Values estimated by a neural network (not simulated directly)

1. SrSnF4 (I4_1/amd): ML-r²SCAN with spin–orbit coupling linear spin-splitting coefficient for holes 0.0000 eV Å
2. As2Te3O11 (P-1): ML-r²SCAN with spin–orbit coupling linear spin-splitting coefficient for holes 0.0000 eV Å
3. AcBrCl2 (P4_2/mnm): ML-r²SCAN with spin–orbit coupling linear spin-splitting coefficient for holes 0.0000 eV Å
4. Tm6Te8Ir4O33 (P1): ML-r²SCAN with spin–orbit coupling linear spin-splitting coefficient for holes 0.1295 eV Å
5. BaZnS2O6 (Fm-3m): ML-r²SCAN with spin–orbit coupling linear spin-splitting coefficient for holes 0.0000 eV Å
6. C12H8N2LiO8P (P-1): ML-r²SCAN with spin–orbit coupling linear spin-splitting coefficient for holes 0.0000 eV Å
7. Rb2AgCl3 (Cmcm): ML-r²SCAN with spin–orbit coupling linear spin-splitting coefficient for holes 0.0000 eV Å
8. CsSnBrF2 (Cm): ML-r²SCAN with spin–orbit coupling linear spin-splitting coefficient for holes 0.1427 eV Å
9. SrCuF4 (I4/mcm): ML-r²SCAN with spin–orbit coupling linear spin-splitting coefficient for holes 0.0000 eV Å
10. BaTa2O3(PO4)2 (R-3m): ML-r²SCAN with spin–orbit coupling linear spin-splitting coefficient for holes 0.0000 eV Å
11. Ba4Ag4Ge2Te9 (Pbam): ML-r²SCAN with spin–orbit coupling linear spin-splitting coefficient for holes 0.0000 eV Å
12. calcium arsenide (Ca3As2) (P-3m1): ML-r²SCAN with spin–orbit coupling linear spin-splitting coefficient for holes 0.0000 eV Å
13. Lu15ScO24 (C2): ML-r²SCAN with spin–orbit coupling linear spin-splitting coefficient for holes 0.1040 eV Å
14. RbCrWO6(NO3) (P-1): ML-r²SCAN with spin–orbit coupling linear spin-splitting coefficient for holes 0.0000 eV Å
15. CsK2NbF7 (Cc): ML-r²SCAN with spin–orbit coupling linear spin-splitting coefficient for holes 0.0681 eV Å
16. RbLi2Ca2Cl7 (I4/mmm): ML-r²SCAN with spin–orbit coupling linear spin-splitting coefficient for holes 0.0000 eV Å